{"formula": "CsTe3Br3H4", "sg": "P-31c", "case": "at 300 K", "xc": "ML-r2SCAN+U+rVV10", "frequency below which heat is carried (90%) [cm-1]": 91}
{"formula": "WC-type MoP(10-11) deposited on orthorhombic TiSi(001)", "xc": "ML-r2SCAN+rVV10", "contact potential [eV]": 0.4}
{"formula": "rhombohedral cadmium bromide (CdBr2)", "sg": "No. 166", "xc": "ML-r2SCAN+rVV10", "hole mass (in the ab plane) [m_e]": 2.1}
{"formula": "tetragonal Cs4SeBr2", "sg": "No. 141", "xc": "ML-r2SCAN+rVV10", "formation energy with spin-orbit coupling [eV/atom]": -1.7}